Properties predicted by machine learning for known or invented materials

[ML-r²SCAN+rVV10 with HSE06 band edges] film of ruthenium aluminide (110) on TiO2-terminated barium titanate (001): electron injection barrier = 0.11 eV
[ML-r²SCAN+rVV10 with HSE06 band edges] film of CuZn (110) on calcium oxide (110): electron injection barrier = 2.11 eV
[ML-r²SCAN+rVV10 with HSE06 band edges] film of lead (111) on α-cristobalite-structured silica (001): electron injection barrier = 3.27 eV
[ML-r²SCAN+rVV10 with HSE06 band edges] film of scandium trialuminide (111) on scandium oxide (110): electron injection barrier = 1.62 eV